According to ML-HSE06 + spin-orbit coupling, Si0.875Ge0.125/Si0.0625Ge0.90625Sn0.03125 on Ge(110) (remark: this method failed a lab check) has a conduction band offset Ec(Si0.0625Ge0.90625Sn0.03125) − Ec(Si0.875Ge0.125) of 0.36 eV.
According to ML-HSE06 + spin-orbit coupling, the Ge/GaAs1−xPx (x = 0.4375) heterojunction on a (001) AlP substrate (remark: this method failed a lab check) has a conduction band offset Ec(GaAs0.5625P0.4375) − Ec(Ge) of 0.22 eV.